ML-HSE06 + SOC predicts that the interface of Si0.375Ge0.5625Sn0.0625 with SiGe (Ge fraction 0.53125), strained to Si (001) (remark: this method failed a lab check) has a hole barrier from the first layer into the second of 0.26 eV.

ML-HSE06 + SOC gives the interface of AlAsP (P fraction 0.0625) with AlGaP (Al fraction 0.5), strained to GaAs0.75P0.25 (001) (remark: this method failed a lab check) a hole barrier from the first layer into the second of 0.11 eV.

ML-HSE06 + SOC gives the interface of Hg0.25Cd0.75S0.0625Te0.9375 with Hg0.3125Cd0.6875S0.5Te0.5, strained to CdTe (001) (remark: this method failed a lab check) a hole barrier from the first layer into the second of 0.13 eV.

ML-HSE06 + SOC gives the interface of InGaSb (In fraction 0.1875) with InPSb (Sb fraction 0.125), strained to InP (001) (remark: this method failed a lab check) a hole barrier from the first layer into the second of 1.00 eV.

ML-HSE06 + SOC predicts that GaSb/Al0.125Ga0.875Sb on Si(001) (remark: this method failed a lab check) has a hole barrier from the first layer into the second of 0.08 eV.

ML-HSE06 + SOC gives the interface of Hg0.5625Mg0.4375S0.75Te0.25 with GaAsP (P fraction 0.1875), strained to GaAs (001) (remark: this method failed a lab check) a hole barrier from the first layer into the second of -0.42 eV.

ML-HSE06 + SOC gives In0.8125Ga0.1875As/MgSe0.75Te0.25 on GaSb(001) (remark: this method failed a lab check) a hole barrier from the first layer into the second of 1.21 eV.

ML-HSE06 + SOC predicts that the interface of GaAsP (P fraction 0.1875) with Zn0.8125Cd0.125Mg0.0625Se, strained to GaAs (001) (remark: this method failed a lab check) has a hole barrier from the first layer into the second of 0.84 eV.

ML-HSE06 + SOC gives the interface of InAs with In0.6875Al0.3125As0.6875Sb0.3125, strained to InAs0.8125P0.1875 (001) (remark: this method failed a lab check) a hole barrier from the first layer into the second of -0.17 eV.

ML-HSE06 + SOC predicts that Al0.6875Ga0.3125As0.25Sb0.75/In0.1875Al0.8125As0.5Sb0.5 on In0.875Al0.125As(001) (remark: this method failed a lab check) has a hole barrier from the first layer into the second of 0.23 eV.

ML-HSE06 + SOC predicts that the interface of In0.3125Ga0.6875As0.1875Sb0.8125 with InPSb (Sb fraction 0.125), strained to AlAs0.3125Sb0.6875 (001) (remark: this method failed a lab check) has a hole barrier from the first layer into the second of 0.79 eV.

ML-HSE06 + SOC predicts that the interface of Al0.25Ga0.75As0.875P0.125 with AlGaAs (Al fraction 0.6875), strained to GaAs (001) (remark: this method failed a lab check) has a hole barrier from the first layer into the second of 0.21 eV.

ML-HSE06 + SOC predicts that the interface of InGaP (In fraction 0.9375) with CdS, strained to InP (110) (remark: this method failed a lab check) has a hole barrier from the first layer into the second of 0.94 eV.

ML-HSE06 + SOC predicts that the interface of In0.8125Ga0.1875As0.9375P0.0625 with ZnTe, strained to InP (001) (remark: this method failed a lab check) has a hole barrier from the first layer into the second of -0.04 eV.

ML-HSE06 + SOC gives the interface of InGaP (In fraction 0.75) with AlGaAs (Al fraction 0.625), strained to InP (001) (remark: this method failed a lab check) a hole barrier from the first layer into the second of -0.19 eV.

ML-HSE06 + SOC predicts that the interface of InP with Cd0.25Mg0.75S0.6875Te0.3125, strained to InP (001) (remark: this method failed a lab check) has a hole barrier from the first layer into the second of 0.37 eV.

ML-HSE06 + SOC predicts that the interface of InGaN (In fraction 0.3125) with InGaN (In fraction 0.375), strained to AlN (0001) (remark: this method failed a lab check) has a hole barrier from the first layer into the second of -0.04 eV.

ML-HSE06 + SOC predicts that the interface of GaAs with InGaAs (In fraction 0.875), strained to GaSb (001) (remark: this method failed a lab check) has a hole barrier from the first layer into the second of 0.29 eV.

ML-HSE06 + SOC gives the interface of Si0.6875Ge0.25Sn0.0625 with Al0.1875Ga0.8125P0.5Sb0.5, strained to Si (001) (remark: this method failed a lab check) a hole barrier from the first layer into the second of -0.30 eV.

ML-HSE06 + SOC predicts that In0.25Al0.6875Ga0.0625As/Si0.34375Ge0.65625 on Si0.5Ge0.5(001) (remark: this method failed a lab check) has a hole barrier from the first layer into the second of -0.51 eV.

ML-HSE06 + SOC predicts that In0.375Ga0.625As0.375Sb0.625/In0.1875Al0.8125As0.5Sb0.5 on InP(001) (remark: this method failed a lab check) has a hole barrier from the first layer into the second of 0.59 eV.

ML-HSE06 + SOC predicts that the interface of InAlAs (In fraction 0.625) with In0.4375Al0.4375Ga0.125As, strained to In0.5625Ga0.4375As (001) (remark: this method failed a lab check) has a hole barrier from the first layer into the second of 0.04 eV.

ML-HSE06 + SOC gives the interface of InAsP (P fraction 0.125) with InAlSb (In fraction 0.125), strained to MgSe0.1875Te0.8125 (110) (remark: this method failed a lab check) a hole barrier from the first layer into the second of -0.19 eV.

ML-HSE06 + SOC predicts that the interface of InGaAs (In fraction 0.5) with In0.625Ga0.375As0.5625Sb0.4375, strained to InP (110) (remark: this method failed a lab check) has a hole barrier from the first layer into the second of -0.60 eV.